Estimated by a model fitted to DFT

Q: What does estimated HSE06 give for a Hf vacancy paired with an extra, interstitial Cu atom in baddeleyite-type HfO2?
A: The binding energy (positive if they attract) (v_Hf(-4) + Cu_i(+2) → v_Hf–Cu_i(-2)) is 4.4 eV.

Q: What does estimated HSE06 give for Ag in place of one Si atom next to a S_O substitution in α-quartz SiO2?
A: The complex binding energy for total charge -3 is 1.09 eV.